Surrogate-model predictions

ZrSiO4 (I4_1/amd, tetragonal), (As_O–Ni_i) defect complex | ML-estimated HSE | pair binding energy (positive = bound) for As_O[+1] + Ni_i[+2] → (As_O-Ni_i)[+3]: 0.3 eV
zinc-blende ZnSe, (Ag_Zn–N_Se) defect complex | ML-predicted HSE | pair binding energy (positive = bound) for Ag_Zn[-1] + N_Se[-1] → (Ag_Zn-N_Se)[-2]: -0.34 eV
monoclinic HfO2 (P2_1/c, monoclinic), (Te_O–Y_Hf) defect complex | ML-HSE | pair binding energy (positive = bound) for Fermi level at the conduction band minimum: 0.16 eV
InGaZnO4 (P2/m, monoclinic), (Hf_In–Y_In) defect complex, an ordered alloy | ML-HSE | pair binding energy (positive = bound) for Fermi level at the valence band maximum: 0.12 eV
α-CaF2, (In_Ca–P_Ca) defect complex | ML-predicted HSE | pair binding energy (positive = bound) for neutral defects: 2.5 eV
β-Si3N4 (P6_3/m, hexagonal), (Br_N–V_N) defect complex | ML-HSE | pair binding energy (positive = bound) for Br_N[-2] + V_N[-1] → (Br_N-V_N)[-3]: 1.86 eV
c-In2O3, chlorine-for-oxygen substitution next to vanadium in an interstitial position | ML-predicted HSE | pair binding energy (positive = bound) for Cl_O[+1] + vanadium_i[+1] → (Cl_O-vanadium_i)[+2]: -0.41 eV
diamond cubic Si, (Pt_Si–Cl_i) defect complex | ML-predicted HSE | pair binding energy (positive = bound) for Pt_Si[-1] + Cl_i[+1] → (Pt_Si-Cl_i)[0]: 1.23 eV